All values below are estimates from a machine-learned model of what the named method would give, not calculations or measurements. Some random noise has been added.

The interfacial segregation energy that ML-estimated r2SCAN assigns to P substituting for Ge at the interface that Ge(111) forms with Pt3Si (remark: an idealized interface) is -1.4 eV.
The ML-estimated HSE06 defect-defect binding energy for interstitial Ag and Ti at an interstitial site side by side in germanium (remark: all defects neutral) is about 0.65 eV.
For Ru at an interstitial site immediately neighbouring an interstitial B atom in SiGe, we find the ML-estimated HSE06 complex binding energy (sum of the two neutral formation energies minus that of the neutral pair) to be about 1.59 eV.
In ML-estimated HSE06, the pair binding strength (energy by which the neutral pair lies below its separate neutral constituents) associated with the O vacancy paired with a single Pt atom replacing Ge at nearest-neighbour distance in GeO2 (P3121) is 3.77 eV.
The ML-estimated HSE06 neutral-pair binding energy for the nearest-neighbour pair of a single Te atom replacing O and substitutional Sr on the Ti site in anatase TiO2 is about 1.8 eV.
Evaluating the interfacial segregation energy for the amorphous Al2Mg2O5/Si(001) interface with Ti at an interstitial site (remark: an idealized interface; a learned potential made the glass) with ML-estimated r2SCAN gives about -0.51 eV.
Our ML-estimated r2SCAN estimate of the interfacial segregation energy (energy at the preferred interface site, taking the semiconductor interior as zero) for the Yb/SiGe(110) heterointerface hosting a single Ta interstitial (remark: an idealized interface) is -1.96 eV.
[ML-estimated r2SCAN] The relaxed work of separation (cost per unit area of detaching the film, with the impurity on the more favourable face) for an overlayer of CuAu(101) on B-ended aluminium diboride-type NbB2(0001) with O at an areal density of 4.0 nm^-2 at the buried interface (remark: not checked against measurements) is 0.53 J/m2.
Checked the ML-estimated r2SCAN interfacial dopant segregation energy for a single Mo interstitial at an interface site in the PtSi/Ge(111) stack (remark: an idealized interface) and got -1.8 eV.
The table lists the ML-estimated HSE06 neutral binding energy (referenced to the two isolated neutral defects, positive if pairing is favoured) for the first-neighbour pair formed by interstitial Sc and Na at an interstitial site in hafnon, HfSiO4 as 0.0 eV.
